However they are worded, all statements below give machine-learned estimates of the named method's results, not calculations or measurements. Some random noise has been added.

Note on the nearest-neighbour configuration of N substituting for Si and one Ti atom in place of a host Si atom in Si: binding energy (separated minus paired, all defects neutral) with ML-HSE06 is about 2.4 eV.
The interface segregation energy (referenced to the dopant inside the semiconductor, negative if the best interface site attracts it) for a single Se atom replacing Si located at the Si(111)/K boundary (remark: an idealized interface), according to ML-r2SCAN, is about -3.23 eV.
With ML-r2SCAN, the impurity-modified work of separation for a layer of Rh(111) on a substrate of O-ended delafossite-type PtCoO2(0001) with 0.14 ML of S sandwiched between them (remark: not checked against measurements) is 1.9 J/m².
Entry for a single Li interstitial at the junction of amorphous TiO2 and Si(001) (remark: an idealized interface; a learned potential made the glass): ML-r2SCAN best-site segregation energy (interface minus semiconductor interior) = about -1.66 eV.
For Pt(111) on corundum-type Al2O3(0001) with H at a coverage of 1/2 ML where the two meet (remark: this method failed a lab check: a work of adhesion's change between two substrates), ML-r2SCAN+rVV10 gives the relaxed interfacial work of separation as about 1.4 J/m2.
Based on ML-r2SCAN+rVV10, the impurity-modified work of separation for the Ag(111)/α-cristobalite-type SiO2(101) interface after the addition of 7.3 atoms of H per square nanometre (remark: this method failed a lab check: a work of adhesion's change between two substrates) is estimated at about 0.5 J/m².
The short answer is that the ML-r2SCAN+rVV10 relaxed work of separation (impurity left on the energetically preferred surface) for the interface between Ag(111) and Fe2P-type Pd2Si(10-11) containing Cr at 0.17 monolayer coverage (remark: this method has passed no lab check, and failed one on pairs that react) is about 2.4 J/m².
